Cd(0001) on Nb2C(01−11) (anti-CdI2 structure)
functional: ML-r2SCAN+rVV10
remark: this method failed a lab check
work of separation: 2.10 J/m2

FOY (space group R-3m)
functional: ML-r²SCAN
electron effective mass: 1.63 m_e

K2MoO2Se2 (space group C2/c), absolute temperature 300 K
functional: ML-r2SCAN+rVV10
κ_lat without phonon-isotope scattering: 0.98 W m⁻¹ K⁻¹

amorphous Ti52Ta39Zr9 oxide
functional: ML-r2SCAN with HSE06's shift
remark: a learned potential made the glass; this method failed a lab check
predicted Tauc gap energy E_T: 4.21 eV

Ga2O3 (space group C2/m), Cu dopant on a Ga site (CuGa), at the allowed chemical potentials that minimize its formation energy
functional: ML-r2SCAN with HSE06 band edges
remark: further charges may be stable
formation energy with the Fermi level at midgap: 1.06 eV

B2GaLuO6 (space group R-3), neutral O vacancy (VO), oxygen chemical potential at its upper limit
functional: ML-r²SCAN
E_f: 6.46 eV

S4ScTa2 (space group Imm2)
functional: ML-r²SCAN
G: 66 GPa

AlFe3Mn4 (space group P4mm)
functional: ML-r²SCAN
B_0: 105 GPa

amorphous In52As27Zn21 oxide
functional: ML-r2SCAN+rVV10
remark: a learned potential made the glass
formation energy relative to the pure elements: -1.75 eV atom⁻¹

C16MgNb7Ti8 (space group R-3m)
functional: ML-r²SCAN
G: 205 GPa

Au2Zn (space group Cmcm), (001) face
functional: ML-RPBE
H adsorption energy (RPBE): 0.35 eV

Gd2HfO8U (space group Pmm2), neutral O vacancy (VO), oxygen chemical potential at its upper limit
functional: ML-r²SCAN
E_f: 3.61 eV

In0.6875Al0.0625Ga0.25As/AlAs0.3125P0.1875Sb0.5 on AlP0.3125Sb0.6875(001)
functional: ML-HSE06 with spin–orbit coupling
remark: this method failed a lab check
barrier height for holes going from In0.6875Al0.0625Ga0.25As to AlAs0.3125P0.1875Sb0.5: 0.04 eV

P63/mmc TaS2(0001) on Fm-3m HoAs(100)
functional: ML-r2SCAN+rVV10
remark: this method failed a lab check
work of separation: 0.91 J/m2

non-crystalline As26Ge7Se67
functional: an ML model of a learned potential
dens.: 4.14 g/cm^3

Ge2As2Te5 (space group P-3m1), As vacancy
functional: ML-r2SCAN+rVV10 with HSE06 band edges
remark: further charges may be stable
E(0/-1) - E_VBM: 0.00 eV

film of bcc Mo(111) on perovskite CaSnO3(100)
functional: ML-r2SCAN+rVV10
remark: this method failed a lab check
work of separation: 2.76 J/m2

WAg2Se4 bilayer
functional: ML-r2SCAN+rVV10
remark: this method failed a lab check
work of separation: 0.280 J/m2

CdGe2MgP4 (space group I-4), Mg vacancy (VMg)
functional: ML-HSE06
remark: further charges may be stable
E(0/-1) - E_VBM: 0.57 eV

BaO11Ti5 (space group P21/c)
functional: ML-DD-r2SCANH with spin-orbit coupling
predicted E_gap: 4.86 eV

Na3S8Y3Zr (space group R-3m), (01-18) face
functional: ML-r²SCAN
valence band maximum below the vacuum level: 5.54 eV

non-crystalline Hf0.5Ba0.41Ca0.09O1.206N0.196
functional: ML-r²SCAN
remark: a learned potential made the glass
ε(0): 15.8

junction between Ca0.5Pb0.5Hf0.5Ti0.5O3 and KTaO3 (substrate: AgNbO3(001))
functional: an ML model of a dielectric-dependent hybrid with spin–orbit coupling
remark: this method failed a lab check
barrier height for electrons going from Ca0.5Pb0.5Hf0.5Ti0.5O3 to KTaO3: -0.78 eV

Sr6Bi2AsN (space group P21/c)
functional: ML-r2SCAN+rVV10
effective mass (holes): 0.73 m_e

non-crystalline 68.1Al2O3–31.9ZrO2 (mol%)
functional: ML-r²SCAN
remark: a learned potential made the glass
ε(0): 11.3

Bi2C2I (space group C2/c)
functional: ML-r2SCAN+rVV10
predicted E_gap: 0.00 eV

BeBi4S7 (space group Cm)
functional: ML-r2SCAN+rVV10
electron effective mass: 0.36 m_e

GeZr2 (space group Fddd), (133) face
functional: ML-r²SCAN
work function: 3.82 eV

Ba2LuO6Pu (space group Fm-3m)
functional: ML-HSE06
predicted E_gap: 3.18 eV

Zn3HgTe2S2 (space group I-42d)
functional: ML-r2SCAN and r2SCAN+rVV10
static dielectric constant κ: 12.3

Al6LaPt (space group P4/mmm)
functional: ML-r²SCAN
E_f: -0.67 eV atom⁻¹

BeCaMg (space group Amm2)
functional: ML-PBEsol
resistivity ρ at 300 K: 20.4 μΩ·cm